Estimated by a model fitted to DFT

{"compound": "cubic Ir(100) on a tetragonal Ni2B(110) substrate", "method": "ML-predicted r²SCAN+rVV10", "ideal work of separation (W_sep) [J/m²]": 4.93}
{"compound": "C2/m As2Te3(001) on R3m Sb2TeSe2(0001)", "method": "ML-predicted r²SCAN+rVV10", "ideal work of separation (W_sep) [J/m²]": 0.28}
{"compound": "orthorhombic Sc2S3(001) on a cubic ScAuSn(110) substrate", "method": "ML-predicted r²SCAN+rVV10", "ideal work of separation (W_sep) [J/m²]": 1.08}
{"compound": "orthorhombic NiSb2(010) on a hexagonal NbB2(10-11) substrate", "method": "ML-predicted r²SCAN+rVV10", "ideal work of separation (W_sep) [J/m²]": 1.31}
{"compound": "P63/mmc Cr2AlC(0001) on P4/mmm MnPt(110)", "method": "ML-predicted r²SCAN+rVV10", "ideal work of separation (W_sep) [J/m²]": 4.84}
{"compound": "rhombohedral CsICl2(10-11) on a rhombohedral Ca2PI(10-14) substrate", "method": "ML-predicted r²SCAN+rVV10", "ideal work of separation (W_sep) [J/m²]": 1.16}
{"compound": "cubic Ti3AlN(110) on a cubic Ag(100) substrate", "method": "ML-predicted r²SCAN+rVV10", "ideal work of separation (W_sep) [J/m²]": 3.14}
{"compound": "film of Cu3Au(111) on C49-type TiSi2(001)", "method": "ML-predicted r²SCAN+rVV10", "remark": "this method has passed no lab check, and failed one on pairs that react", "separation work [J/m²]": 2.82}
{"compound": "Pm-3m CoGa(110) on Fm-3m Rb2PtCl6(110)", "method": "ML-predicted r²SCAN+rVV10", "remark": "this method failed a lab check: work of separation", "ideal work of separation (W_sep) [J/m²]": 0.52}
{"compound": "cubic VIr3(100) on a hexagonal NbN(10-11) substrate", "method": "ML-predicted r²SCAN+rVV10", "ideal work of separation (W_sep) [J/m²]": 5.06}
{"compound": "orthorhombic NiB(010) on a cubic ZnCr2O4(100) substrate", "method": "ML-predicted r²SCAN+rVV10", "remark": "this method failed a lab check: work of separation", "ideal work of separation (W_sep) [J/m²]": 1.46}
{"compound": "orthorhombic LaRh(010) on a cubic PdCu3(100) substrate", "method": "ML-predicted r²SCAN+rVV10", "ideal work of separation (W_sep) [J/m²]": 2.52}
{"compound": "trigonal SrMg2Bi2(10-11) on an orthorhombic AlTaO4(010) substrate", "method": "ML-predicted r²SCAN+rVV10", "ideal work of separation (W_sep) [J/m²]": 1.02}
{"compound": "Tl(0001) on KCl(110) (rock salt structure)", "method": "ML-predicted r²SCAN+rVV10", "remark": "this method failed a lab check: a work of adhesion's change between two substrates", "separation work [J/m²]": 0.33}
{"compound": "orthorhombic Y3Ge4(001) on an orthorhombic Y4C5(100) substrate", "method": "ML-predicted r²SCAN+rVV10", "ideal work of separation (W_sep) [J/m²]": 1.34}
{"compound": "trigonal HfS2(0001) on a trigonal MgO2H2(0001) substrate", "method": "ML-predicted r²SCAN+rVV10", "ideal work of separation (W_sep) [J/m²]": 0.31}
{"compound": "rhombohedral Ni3S2(10-11) on a cubic Ta(100) substrate", "method": "ML-predicted r²SCAN+rVV10", "ideal work of separation (W_sep) [J/m²]": 3.81}
{"compound": "Pnma Ni2Ge(101) on Im-3m Mo(111)", "method": "ML-predicted r²SCAN+rVV10", "ideal work of separation (W_sep) [J/m²]": 4.1}
{"compound": "cubic TiN(100) on a trigonal CaMg2Sb2(10-11) substrate", "method": "ML-predicted r²SCAN+rVV10", "remark": "this method failed a lab check: work of separation", "ideal work of separation (W_sep) [J/m²]": 0.69}
{"compound": "rhombohedral Bi(0001) on a cubic YPt3(111) substrate", "method": "ML-predicted r²SCAN+rVV10", "ideal work of separation (W_sep) [J/m²]": 1.73}
{"compound": "Fd-3m NdMg2(110) on Ibam SiSe2(010)", "method": "ML-predicted r²SCAN+rVV10", "remark": "this method failed a lab check: work of separation", "ideal work of separation (W_sep) [J/m²]": 1.44}
{"compound": "tetragonal TaNi2(001) on a tetragonal HfH2(101) substrate", "method": "ML-predicted r²SCAN+rVV10", "ideal work of separation (W_sep) [J/m²]": 3.33}
{"compound": "rhombohedral Sb2TeSe2(0001) on a tetragonal Sr4P2O(101) substrate", "method": "ML-predicted r²SCAN+rVV10", "ideal work of separation (W_sep) [J/m²]": 0.61}
{"compound": "Rh(111) on TiSi(001) (FeB structure)", "method": "ML-predicted r²SCAN+rVV10", "remark": "this method has passed no lab check, and failed one on pairs that react", "separation work [J/m²]": 4.47}